Ag$_2$F (01-11) (P-3m1) on top of HfO$_2$ (101) (P4$_2$/nmc), coincidence cell 2; ML-r2SCAN+rVV10 (remark: this method failed a lab check); interfacial work of separation: 1.25 J/m^2
MnPt (101) (P4/mmm)/GaN (11-20) (P6$_3$mc) contact; ML-r2SCAN+rVV10 with HSE06 band edges (remark: this method failed a lab check); barrier height Φ$_{Bn}$: 1.29 eV